Estimates for ideal, clean interfaces

When Ti3O(0001) on top of TaN(11-20) (P-6m2) is calculated with ML-r2SCAN+rVV10, the work of interfacial separation is 5 J m-2.
We ran ML-r2SCAN+rVV10 on Fm-3m PtIn2(110) on Pm-3m VRh3(110) and found that its work of interfacial separation is 3.44 J m-2.
We ran ML-r2SCAN+rVV10 on LaTe(100) on top of LaMg2(110) and found that its work of interfacial separation is 1.05 J m-2.
We ran ML-r2SCAN+rVV10 on TaP(101) on top of Mo3B2(100) and found that its work of interfacial separation is 3.98 J m-2.
When CuPd(110) in contact with Mo-terminated rhombohedral MoB2-structured MoB2(0001) is calculated with ML-r2SCAN+rVV10 (remark: this method has passed no lab check, and failed one on pairs that react), the work of separation (WoS) is 4.28 J m-2.
When R-3m CdCl2(0001) on C2/c LaNbO4(22-1) is calculated with ML-r2SCAN+rVV10, the work of interfacial separation is 0.55 J m-2.
When Sr4As2O(001) on top of Bi2MgO6(100) is calculated with ML-r2SCAN+rVV10, the work of interfacial separation is 3.06 J m-2.
We ran ML-r2SCAN+rVV10 on Sb(0001) in contact with YB-terminated aluminium diboride-structured YB2(11−21) (remark: this method has passed no lab check, and failed one on pairs that react) and found that its work of separation (WoS) is 0.91 J m-2.